compound & space group & functional & result \\
\hline
rubidium erbium iodide (Rb3Er2I9) & I422, No. 97 & ML-r2SCAN and r2SCAN+rVV10 & ion-clamped dielectric constant 3.55 \\
lanthanum hafnium oxide (La2Hf3O9) & I-4m2, No. 119 & ML-hybrid DFT (HSE06) & ion-clamped dielectric constant 4.10 \\
La16PtIr15O48 & P-1 & ML-DFT (r2SCAN) & ion-clamped dielectric constant 8.4 \\
Ni2ZnOF6 & Cc, No. 9 & ML-hybrid DFT (HSE06) & ion-clamped dielectric constant 2.80 \\
Sr5Ge2Sb2 & Cmce, No. 64 & ML-r2SCAN and r2SCAN+rVV10 & ion-clamped dielectric constant 11.0 \\
sodium yttrium oxide (NaYO2) & R-3m, No. 166 & ML-HSE06, on the structure from r2SCAN & HSE06 electronic dielectric constant 3.18 \\
Ra5Sr2O5(O2)2 & P-1, No. 2 & ML-DFT (r2SCAN) & ion-clamped dielectric constant 3.83 \\
RaMgGeSe4 & P21/m & ML-hybrid DFT (HSE06) & ion-clamped dielectric constant 5.42 \\
Na2Pd2Pt2SeO7 & C2/c & ML-DFT (r2SCAN) & electronic dielectric permittivity εel (r2SCAN meta-GGA) 7.18 \\
Sr6Sc7Al3Ni2O24 & P-3c1, No. 165 & ML-r2SCAN+U and HSE06 & ion-clamped dielectric constant 4.17 \\
ordered Ba0.5Ca0.5S & R-3m, No. 166 & ML-hybrid DFT (HSE06) & ion-clamped dielectric constant 4.42 \\
RhSiS3 & R-3, No. 148 & ML-DFT (r2SCAN) & electronic dielectric permittivity εel (r2SCAN meta-GGA) 9.1 \\
Tl2(OH)3Cl & P21/m, No. 11 & ML-hybrid DFT (HSE06) & ion-clamped dielectric constant 3.60 \\
AgGaO2 & R-3c & ML-HSE06, on the structure from r2SCAN & HSE06 electronic dielectric constant 5.01 \\
Ca8P5F & P1, No. 1 & ML-DFT (r2SCAN) & electronic dielectric permittivity εel (r2SCAN meta-GGA) 6.96 \\
strontium aluminum bromide (SrAl2Br8) & P2/c, No. 13 & ML-r2SCAN and r2SCAN+rVV10 & ion-clamped dielectric constant 2.92 \\